Surrogate-model predictions

β-Ga2O3 in C2/m, Sn_Ga-Cu_i complex by ML-HSE06 (remark: shallow levels aren't counted) => (+3/+2) level measured from the valence band maximum 1.44 eV
wurtzite ZnO in P63mc, complex of Lu on the Zn site and a N atom at an interstitial site by ML-HSE06 (remark: shallow levels aren't counted) => +2/+1 thermodynamic level (from VBM) 0.35 eV
α-Al2O3, complex of silicon at an aluminum site and a nitrogen interstitial by estimated HSE06 (remark: shallow levels aren't counted) => transition level above valence band (+3/+2) 1.04 eV
baddeleyite-type HfO2, 1NN complex of the Mo-on-Hf substitution with La at a site normally held by Hf by ML-estimated HSE06 (remark: shallow levels aren't counted) => (-1/-2) level measured from the valence band maximum 4.76 eV